Estimates, from a fitted model

Columns: ML-estimated energy gap [eV]; ML-estimated Debye temperature θ_D [kelvins]; ML-estimated thermal conductivity [W/mK]
CsDySiTe4 1.5 134 0.62
Nb3O0.24I7.76 0.42 139 1.02
AgRb2Te4V 0.9 123 0.59
H17Na9Ru2 3.2 406 2.33
La0.89Ga0.11As 0.45 264 1.49
GaGe0.97Si0.03Te 1.1 212 8.2
Ba2Mn0.9Co0.1Te3 1.8 173 1.07
Tl3Zn2In3S8 2.5 193 0.76
BiMn3Mo2O15Y 1.7 389 1.79
In0.0064Ga0.6336Cu0.68Ge0.35S2 2.3 322 1.93
CdS0.66Se0.34 2.1 203 5.9
S7Zn4 2.7 359 3.01
AgLa3Se8SnSr 1.7 213 0.54
orthorhombic Ba0.2Sr1.8NiO3 (Immm) 2.1 411 2.50
EuGaO30P9Ru3 2.3 428 3.15
Fe4Nb2Se9 0.61 215 2.06
Ho2O6OsTl 1.2 312 2.00
Al2Ba2S5 4.1 261 1.17
Ag0.94Fe0.06GaTe2 1.3 182 1.54
KHf0.5W1.5O6 3.6 303 2.16
CoNO2Ta 1.8 426 4.34
Ge2O4SmZn 2.5 359 2.23
Ga4O7Te4Zn5 2.2 259 3.30
LiO6ScSe2 5.5 351 2.08
monoclinic Sr2TbRu0.98Mo0.02O6 (P2_1/c) 1.4 426 2.44
GaH3 5.7 257 6.0
AlBaMg2N3 3.0 484 2.81
Ca3Cr2O9W 2.0 563 2.95
EuCuAgSnSe4 1.6 179 0.64
Cs2SnI5.2Cl0.8 1.4 101 0.373
La3TmAs4O16 5.5 420 3.70
Ba3Er2S14Ta2Yb2 1.4 247 0.79